Properties predicted by machine learning for known or invented materials (not calculations):

Fm-3m Ag (110) on top of I41/amd LuPO4 (110) was studied in ML-r2SCAN+rVV10, where its shortest distance across equals 2.4 Å.
P63mc InN (11-20) on top of I4/m Ti5Se4 (110) was studied in ML-r2SCAN+rVV10, where its shortest distance across equals 1.9 Å.
Within ML-r2SCAN+rVV10, P63/mmc InGaO3 (0001) on top of R-3m B6P (10-11), lattice match 3 is found to have a shortest distance across of 1.4 Å.
Im-3m Nb (110) on top of Fm-3m K2Te (110) was studied in ML-r2SCAN+rVV10, where its shortest distance across equals 2.9 Å.
P63/mmc Mg (10-11) on top of I-4 ZnAl2Se4 (001) was studied in ML-r2SCAN+rVV10, where its shortest distance across equals 2.6 Å.
Cmm2 V2MoO8(010) on Pm-3m PbTiO3(110) was studied in ML-r2SCAN+rVV10, where its shortest distance across equals 1.8 Å.
P-6m2 WC (10-11) on top of P63/mmc MoSe2 (0001) was studied in ML-r2SCAN+rVV10, where its shortest distance across equals 2.6 Å.
Within ML-r2SCAN+rVV10, P21/c SrBiO3 (010) on top of Fm-3m Au (100) is found to have a shortest distance across of 2.1 Å.
Within ML-r2SCAN+rVV10, Fm-3m Li2Te (110) on top of Ima2 Ca2Ga2O5 (010) is found to have a shortest distance across of 1.8 Å.
Within ML-r2SCAN+rVV10, Fm-3m NaCl (100) on top of Cm AlGa3N4 (010) [wurtzite (11-20)] is found to have a shortest distance across of 2.3 Å.
P21/c Ca3WO6 (10-1) on top of Fd-3m MgCu2 (110) was studied in ML-r2SCAN+rVV10, where its shortest distance across equals 1.9 Å.
P213 CoSi (110) on top of R-3m KPrO2 (10-14) was studied in ML-r2SCAN+rVV10, where its shortest distance across equals 1.7 Å.
I4/mmm Pt2Si (112) on top of Amm2 BaTiO3 (010) was studied in ML-r2SCAN+rVV10, where its shortest distance across equals 1.7 Å.
Fm-3m Au (111) on top of C2/c LaNbO4 (010), lattice match 2 was studied in ML-r2SCAN+rVV10, where its shortest distance across equals 2.5 Å.
P-3m1 HfS2 (0001) on top of Pca21 CoAsS (010) was studied in ML-r2SCAN+rVV10, where its shortest distance across equals 3.1 Å.
Within ML-r2SCAN+rVV10, Fm-3m Ca (100) on top of P63/mmc Zr (0001), lattice match 2 is found to have a shortest distance across of 3.2 Å.